Estimates, from a fitted model

Columns: ML-estimated band-gap energy [eV]; ML-estimated melting point T_m [K]; ML-estimated coefficient of thermal conductivity [W/(m K)]
K2Te0.97S0.03Br6: 2.04, 890, 0.478
RbSnAsS4: 2.15, 785, 0.85
CsCe2Na3Te5: 1.75, 1244, 0.72
Gd2SnCl2: 0.64, 1358, 1.48
Tb4Ge2Se3O7: 2.62, 1787, 2.16
AgGaSnSe4: 1.57, 1017, 0.85
NiAl2Se4: 1.32, 1395, 3.99
Cd4BeSi3O11: 4.51, 1642, 2.76
Fd-3m Nd1.88Gd0.12Pb2O7: 2.56, 1824, 1.79
Mn0.4Zn0.6GeN2: 2.70, 1593, 11.6
CsCuPS3: 2.67, 901, 0.76
La2ZnBi4Br2O9: 2.33, 1401, 1.16
Sr3Ag2Ge2Te8: 0.82, 1076, 0.51
Cd0.71Mg0.29Ga2Se4: 2.49, 1256, 1.65
KYbO2: 4.47, 2078, 4.29
PrGaSe3: 1.70, 1334, 0.89
Al0.05Hg0.95Sb0.05Te0.95: 0.43, 780, 0.59
ZnCu2GeTeSe3: 1.21, 1071, 2.09
Ba2Mg2Al4S10: 4.07, 1429, 1.26
BiOBr0.74I0.26: 2.01, 907, 0.87
Ag0.75Na1.25CrO4: 1.90, 873, 1.33
Ti3GePb2O10: 3.52, 1324, 1.58
CuHgSeBr0.1Cl0.9: 1.80, 842, 0.53
K0.08Rb0.92Cl: 8.13, 929, 1.77
Mg5Co3O12Br: 2.10, 1660, 3.99
TiAl4O8: 3.87, 2087, 5.4
Na0.4Li1.6BaSnS4: 3.04, 1264, 1.46
P21/c Al2Se2O9: 5.38, 911, 4.42
YIS: 3.68, 1621, 2.26
CeV2BiO7.52F0.48: 1.84, 1454, 1.33
Ga3S10Sb4: 2.06, 892, 1.27
Ca0.97Sr0.03Al2Se4: 3.92, 1370, 1.64